Predictions of a model fitted to DFT for known or invented materials.

ML-DFT (r2SCAN) gives triclinic Ce3NiC4 (P-1, triclinic) a formation energy of -0.33 eV per atom.
ML-r2SCAN+rVV10 predicts that monoclinic Mg3Tl (P2/m, monoclinic) has a formation energy of -0.03 eV per atom.
ML-r2SCAN+U predicts that triclinic Fe4P7W10O48 (P-1, triclinic) has a formation energy of -2.20 eV per atom.
ML-DFT (r2SCAN) gives Sr14Ni3Ag2Pt3Au2N7 (P4/mmm) a formation energy of -0.71 eV per atom.